ML estimates for real and hypothetical materials (not simulated directly):

Compound	Symmetry	System	Functional	Remark	E<sub>form</sub> (E<sub>F</sub> at midgap) [eV]
aluminum fluoride AlF<sub>3</sub>	R-3c, rhombohedral	O atom occupying a F lattice site, defect formation energy minimized over growth conditions	ML-r²SCAN with HSE06 band edges	further charges may be stable	1.76